an AlSb/In0.0625Al0.875Ga0.0625Sb heterostructure on Al0.125Ga0.875Sb(001) was studied in ML-HSE06 + spin-orbit coupling (remark: this method failed a lab check), where its hole barrier from the first layer into the second equals -0.09 eV.